Machine-learning estimates, not calculations

Calculations on an In$_4$Te$_3$(010) [Pnnm]/BaBiO$_3$(10-1) [C2/m] junction with ML-r2SCAN+rVV10 yield a work of separation per unit area of 0.62 J/m².
With ML-r2SCAN+rVV10, we obtain for a HoTl(110) [Pm-3m]/Ru$_2$Si(100) [Pnma] junction a work of separation per unit area of 3.73 J/m².
With ML-r2SCAN+rVV10, we obtain for Sr-terminated SrZrO$_3$(010) (orthorhombic perovskite type) with a Cd(0001) overlayer (remark: this method failed a lab check: a work of adhesion's change between two substrates) an interface separation energy of 0.71 J/m².
With ML-r2SCAN+rVV10, we obtain for P4/mbm Mo3B2(110) on Im-3m Ra(110) a work of separation per unit area of 2.14 J/m².